Estimated by a model fitted to DFT

Task: estimate the ML-predicted hybrid DFT (HSE06) result for silicon-site molybdenum adjacent to silicon-site vanadium in 4H-SiC (P6_3mc) (remark: shallow levels aren't counted).
Answer: transition level below conduction band (+3/+2) 3.06 eV